Estimated by a model fitted to DFT

1. Zr3Te (110) (I-4) on top of SnO2 (100) (P42/mnm): ML-estimated r2SCAN+rVV10 (remark: this method failed a lab check: work of separation) work of separation W_sep 5.35 J/m^2
2. Mo (110) (Im-3m) on top of NaHoS2 (10-14) (R-3m): ML-estimated r2SCAN+rVV10 (remark: this method failed a lab check: work of separation) work of separation W_sep 1.64 J/m^2